Within ML-r2SCAN+rVV10 with HSE06 band edges, cubic CdSe (110)/cubic PbS (100) is found to have a band offset VBM(film) − VBM(substrate) of -0.83 eV.
P-3m1 La2O2Se(01-11) on Fm-3m KBr(100) was studied in ML-r2SCAN+rVV10 with HSE06 band edges, where its band offset VBM(film) − VBM(substrate) equals 1.92 eV.
Within ML-r2SCAN+rVV10 with HSE06 band edges, Cmce BaB2Se6(001) on I-42d CdSnP2(101) is found to have a band offset VBM(film) − VBM(substrate) of -0.87 eV.
Within ML-r2SCAN+rVV10 with HSE06 band edges, cubic GaAs (110)/tetragonal NiF2 (100) is found to have a band offset VBM(film) − VBM(substrate) of 3.57 eV.
Within ML-r2SCAN+rVV10 with HSE06 band edges, cubic MgSc2S4 (100)/triclinic HfZrO4 (001) [baddeleyite (001)] is found to have a band offset VBM(film) − VBM(substrate) of 1.73 eV.
I4/mmm Ca4Sb2O(001) on Pmc21 AlGaN2(100) [wurtzite (11-20)] was studied in ML-r2SCAN+rVV10 with HSE06 band edges, where its band offset VBM(film) − VBM(substrate) equals 2.31 eV.
Within ML-r2SCAN+rVV10 with HSE06 band edges, trigonal CaCd2P2 (10-11)/cubic C (110) is found to have a band offset VBM(film) − VBM(substrate) of 0.82 eV.
Within ML-r2SCAN+rVV10 with HSE06 band edges, tetragonal ZrGeO4 (001)/rhombohedral CaCN2 (01-12) is found to have a band offset VBM(film) − VBM(substrate) of -2.24 eV.
Within ML-r2SCAN+rVV10 with HSE06 band edges, orthorhombic Ag3AsS4 (010)/orthorhombic BaZnOS (110), lattice match 2 is found to have a band offset VBM(film) − VBM(substrate) of -0.21 eV.
tetragonal GeO2 (110)/hexagonal SrAgP (0001) was studied in ML-r2SCAN+rVV10 with HSE06 band edges, where its band offset VBM(film) − VBM(substrate) equals -3.76 eV.
Within ML-r2SCAN+rVV10 with HSE06 band edges, tetragonal Si3Ge (112) [diamond structure (110)]/cubic BAs (110) is found to have a band offset VBM(film) − VBM(substrate) of -0.01 eV.
Within ML-r2SCAN+rVV10 with HSE06 band edges, rhombohedral KLaO2 (0001)/cubic GaAs (111)A, lattice match 2 is found to have a band offset VBM(film) − VBM(substrate) of 0.40 eV.
cubic InP (110)/rhombohedral CaPtF6 (01-12) was studied in ML-r2SCAN+rVV10 with HSE06 band edges, where its band offset VBM(film) − VBM(substrate) equals 3.21 eV.
cubic PbSe (100)/cubic BN (110) was studied in ML-r2SCAN+rVV10 with HSE06 band edges, where its band offset VBM(film) − VBM(substrate) equals 3.34 eV.
cubic ZrOS (100)/TiO2 (100) (P42/mnm) was studied in ML-r2SCAN+rVV10 with HSE06 band edges, where its band offset VBM(film) − VBM(substrate) equals 1.41 eV.
monoclinic Al2Ge2O7 (11-1)/cubic RuSi (110) was studied in ML-r2SCAN+rVV10 with HSE06 band edges, where its band offset VBM(film) − VBM(substrate) equals -3.94 eV.
Within ML-r2SCAN+rVV10 with HSE06 band edges, orthorhombic FeP2 (010)/cubic LaP (100) is found to have a band offset VBM(film) − VBM(substrate) of -0.88 eV.
Within ML-r2SCAN+rVV10 with HSE06 band edges, Fm-3m LiI(100) on I-42d ZnSiAs2(110), fit 2 is found to have a band offset VBM(film) − VBM(substrate) of -1.51 eV.
Within ML-r2SCAN+rVV10 with HSE06 band edges, cubic CeO2 (110)/rhombohedral LaAlO3 (01-12) is found to have a band offset VBM(film) − VBM(substrate) of -0.80 eV.
Within ML-r2SCAN+rVV10 with HSE06 band edges, orthorhombic Ta3N5 (001)/orthorhombic Sb2S3 (100) is found to have a band offset VBM(film) − VBM(substrate) of 0.10 eV.
Within ML-r2SCAN+rVV10 with HSE06 band edges, tetragonal Cu2CdSiTe4 (103)/tetragonal HfO2 (100) is found to have a band offset VBM(film) − VBM(substrate) of 3.50 eV.
tetragonal Si3Ge (112) [diamond structure (110)]/tetragonal Bi2O2Te (103), lattice match 2 was studied in ML-r2SCAN+rVV10 with HSE06 band edges, where its band offset VBM(film) − VBM(substrate) equals 0.33 eV.
tetragonal ZnF2 (100)/cubic GeTe (111) was studied in ML-r2SCAN+rVV10 with HSE06 band edges, where its band offset VBM(film) − VBM(substrate) equals -5.46 eV.
orthorhombic ZrO2 (210)/tetragonal BaSe3 (100) was studied in ML-r2SCAN+rVV10 with HSE06 band edges, where its band offset VBM(film) − VBM(substrate) equals -2.42 eV.